About these data: all values are estimated by a machine-learned model of the named method and are neither calculated nor measured. Some random noise has been added.

The ML-predicted HSE06 prediction for the attachment energy (one extra neutral interstitial joining a neutral cluster, positive if bound) of an extra Hf atom between lattice sites trapped by a vacancy decorated with four Be on adjacent substitutional sites in silicon is 2.5 eV.
Based on ML-predicted HSE06, the binding energy (cost of moving the two defects far apart, all species neutral) for a single Al interstitial directly beside a single Ru atom replacing Ge in SiGe (F-43m) is estimated at 2.29 eV.
Based on ML-predicted HSE06, the pair stabilization energy (energy saved by combining two neutral defects into a neutral complex) for a single Hf interstitial and Ru at a site normally held by Ge in adjacent positions in the germanium lattice is estimated at 2.0 eV.
Next is the defect in germanium made by adding the Ag_i defect to a vacancy decorated with one In on adjacent substitutional sites, where ML-predicted HSE06 puts the trap binding energy (last interstitial only, all species neutral, positive if trapped) at 2.90 eV.
The defect-pair binding energy (all species neutral, positive for attraction) for vanadium on the Si sublattice in the first coordination shell of a substitutional Al atom in Si, according to ML-predicted HSE06, is about 0.98 eV.
Result for the first-neighbour pair formed by Zr at an interstitial site and an interstitial Nb atom in Si (Fd-3m) (remark: all defects neutral), ML-predicted HSE06 level, defect-defect binding energy: 1.4 eV.
Checked the ML-predicted HSE06 overall cluster binding energy (all species neutral, positive when more stable than the fully separated parts) for a vacancy whose nearest neighbours include two C and one B in silicon and got 1.6 eV.
This section concerns the 1NN complex of the Ta interstitial with the Nb_i defect in SiGe, ordered as zinc blende (the real alloy is random), whose binding energy (cost of moving the two defects far apart, all species neutral) in ML-predicted HSE06 is 0.90 eV.
Our ML-predicted HSE06 estimate of the association energy (energy released on pairing, with all species neutral) for interstitial Ti with the Mn interstitial as its nearest neighbour in Ge is 2.1 eV.
If ML-predicted HSE06 is used for the Cd_Ge substitutional defect as a nearest neighbour of a single Ta atom replacing Si in SiGe, the resulting pair binding energy (neutral charge states, negative if unbound) is 1.6 eV.
